crystal & symmetry & system & functional & remark & result \\
\hline
amorphous Cu2Ga2O5 on top of Ga2AsSb & - & - & ML-r2SCAN with hybrid band edges & a learned potential made the glass; this method failed a lab check & conduction-band edge of the insulator above that of the semiconductor 0.70 eV \\
amorphous Sr61Si39 oxide & - & - & ML-DFT-r2SCAN & a learned potential made the glass & energy of formation -3.18 eV/atom \\
rhombohedral RaPtO3 & R-3m, #166 & - & ML-DFT-r2SCAN & - & bulk modulus K 94 GPa \\
monolayer InSe on VTe2 & - & - & ML-r2SCAN+rVV10 & - & work per unit area to rigidly separate the interface 0.25 J m⁻² \\
rhombohedral LaPdCuAu & R3m, #160 & (11-20) surface plane & ML-DFT-r2SCAN & - & workfunction 3.57 eV \\
amorphous Lu0.7La0.3O1.29N0.14 on top of Ge & - & - & ML-r2SCAN with hybrid band edges & a learned potential made the glass; this method failed a lab check & conduction-band edge of the insulator above that of the semiconductor 2.40 eV \\
In0.75Ga0.25As0.4375P0.5625/In0.1875Al0.6875Ga0.125As interface on a (001) InP substrate & - & - & ML-HSE06+SOC & this method failed a lab check & conduction-band edge of the second layer above that of the first layer 0.64 eV \\
CaCu2Se2 & R3m & (11-20) surface & ML-r2SCAN+rVV10 & - & surface energy per unit area 0.64 J m⁻² \\